Neural-network predictions for possibly hypothetical materials

[ML-r2SCAN meta-GGA] amorphous Zr52N29Ta14Ga5 (remark: a learned potential made the glass; the modulus is about 15% above a fully relaxed glass's): modulus of elasticity in tension = 152 GPa
[ML-r²SCAN+rVV10 with HSE06 band edges] interface between CuZn(110) and HfGeO4(112): barrier height ΦBn = 2.77 eV
[ML-r²SCAN with HSE06 band edges] Ti2Cu3 on InP(001) (remark: this method failed a lab check): barrier height ΦBn = 0.27 eV
[ML-r2SCAN meta-GGA] Y2BiScO6 in R-3, rhombohedral: predicted E_gap = 3.50 eV